Calculated results with some random noise added

## α-alumina, Si replacing Al neighboring an Al vacancy (Si_Al–V_Al)
approximate HSE results
remark: Si_Al–v_Al can rearrange into a lower defect; v_Al can rearrange into a lower defect
E_bind for Si_Al (q = +1) + V_Al (q = 0) ⇌ (Si_Al-V_Al) (q = +1) (> 0 is attractive): 0.91 eV

## IGZO [P2/m], N replacing O neighboring an In vacancy (N_O–V_In), ordered alloy
approximate HSE results
E_bind for N_O (q = 0) + V_In (q = -3) ⇌ (N_O-V_In) (q = -3) (> 0 is attractive): -0.43 eV

## hafnium oxide [Pca2_1], Hf vacancy neighboring H at an interstitial site (V_Hf–H_i)
approximate HSE results
remark: the host may rearrange around v_Hf–H_i(0); the host may rearrange around v_Hf(-1); v_Hf can rearrange into a lower defect
E_bind for V_Hf (q = -1) + H_i (q = +1) ⇌ (V_Hf-H_i) (q = 0) (> 0 is attractive): 1.83 eV

## disilicon dinitride oxide [Cmc2_1], O-on-N antisite neighboring a Si vacancy (O_N–V_Si)
approximate HSE results
remark: O_N–v_Si can rearrange into a lower defect; v_Si can rearrange into a lower defect
E_bind for neutral defects (> 0 is attractive): 5.18 eV

## 4H-silicon carbide [P6_3mc], Al replacing Si neighboring Be replacing Si (Al_Si–Be_Si)
approximate HSE results
E_bind for neutral defects (> 0 is attractive): 0.3 eV

## diamond cubic Si [Fd-3m], B on Si's site next to interstitial O
approximate HSE results
E_bind for EF at the VBM (> 0 is attractive): 0.02 eV

## HZO [Pc], C replacing O neighboring La replacing Zr (C_O–La_Zr), ordered alloy
approximate HSE results
remark: the host may rearrange around C_O–La_Zr(+3); the host may rearrange around C_O(+4)
E_bind for C_O (q = +4) + La_Zr (q = -1) ⇌ (C_O-La_Zr) (q = +3) (> 0 is attractive): 1.4 eV

## α-quartz silica, Ge replacing Si neighboring a Si vacancy (Ge_Si–V_Si)
approximate HSE results
remark: Ge_Si–v_Si can rearrange into a lower defect
E_bind for Ge_Si (q = 0) + V_Si (q = 0) ⇌ (Ge_Si-V_Si) (q = 0) (> 0 is attractive): 0.38 eV

## monoclinic zirconia, Zr vacancy neighboring H at an interstitial site (V_Zr–H_i)
approximate HSE results
remark: the host may rearrange around v_Zr–H_i(+1); the host may rearrange around v_Zr(0); v_Zr can rearrange into a lower defect
E_bind for V_Zr (q = 0) + H_i (q = +1) ⇌ (V_Zr-H_i) (q = +1) (> 0 is attractive): 0.91 eV

## β-silicon nitride, Si-on-N antisite neighboring H at an interstitial site (Si_N–H_i)
approximate HSE results
E_bind for Si_N (q = -1) + H_i (q = -1) ⇌ (Si_N-H_i) (q = -2) (> 0 is attractive): -0.35 eV

## zinc-blende ZnSe [F-43m], Cl replacing Se neighboring Cl replacing Se (Cl_Se–Cl_Se)
approximate HSE results
remark: the host may rearrange around Cl_Se–Cl_Se(0)
E_bind for Cl_Se (q = +1) + Cl_Se (q = +1) + 2 e⁻ ⇌ (Cl_Se-Cl_Se) (q = 0) (> 0 is attractive): 1.2 eV

## 2H-WSe2 [P63/mmc], vacancy of Se next to a vacancy of W
approximate HSE results
E_bind for EF at the VBM (> 0 is attractive): 2.32 eV

## cubic Y2O3 [Ia-3], F on O's site next to Si on Y's site
approximate HSE results
E_bind for F_O (q = 0) + Si_Y (q = -1) ⇌ (F_O-Si_Y) (q = -1) (> 0 is attractive): 1.42 eV

## hexagonal La2O3 [P-3m1], F on O's site next to Ge on La's site
approximate HSE results
E_bind for EF at the CBM (> 0 is attractive): 2.01 eV

## quartz-type germanium dioxide, N replacing O neighboring Si replacing Ge (N_O–Si_Ge)
approximate HSE results
E_bind for EF at midgap (> 0 is attractive): -0.27 eV

## molybdenite (molybdenum disulfide) [P6_3/mmc], Cl replacing S neighboring Se replacing S (Cl_S–Se_S)
approximate HSE results
E_bind for EF at the VBM (> 0 is attractive): 0.17 eV

## zircon (ZrSiO4), La replacing Zr neighboring La replacing Zr (La_Zr–La_Zr)
approximate HSE results
E_bind for La_Zr (q = 0) + La_Zr (q = 0) ⇌ (La_Zr-La_Zr) (q = 0) (> 0 is attractive): 0.33 eV

## zinc-blende gallium arsenide, Cu replacing Ga neighboring Si replacing Ga (Cu_Ga–Si_Ga)
approximate HSE results
E_bind for neutral defects (> 0 is attractive): 1.84 eV

## wurtzite ZnO [P63mc], F on O's site next to a vacancy of O
approximate HSE results
E_bind for neutral defects (> 0 is attractive): 0.12 eV

## diamond-cubic Ge [Fd-3m], C on Ge's site next to P on Ge's site
approximate HSE results
E_bind for EF at the VBM (> 0 is attractive): -0.21 eV

## cubic boron nitride, Be replacing B neighboring a B vacancy (Be_B–V_B)
approximate HSE results
remark: Be_B–v_B can rearrange into a lower defect
E_bind for Be_B (q = -1) + V_B (q = +1) ⇌ (Be_B-V_B) (q = 0) (> 0 is attractive): 0.56 eV

## wurtzite gallium nitride, Mg replacing Ga neighboring Si replacing Ga (Mg_Ga–Si_Ga)
approximate HSE results
E_bind for neutral defects (> 0 is attractive): 3.64 eV